Estimated by a model fitted to DFT

ML-estimated HSE06 gives the B$_{\mathrm{Hf}}$-Li$_{\mathrm{Hf}}$ complex in m-HfO$_{2}$ (remark: shallow levels aren't counted) a (0/−) charge transition level above the VBM of 1.16 eV.